Estimates for ideal, clean interfaces

Cmmm BiTi8O7(010) on Pnma TcP3(100) / ML-estimated r²SCAN+rVV10 (remark: this method failed a lab check: work of separation) / work of separation (WoS): 1.83 J/m^2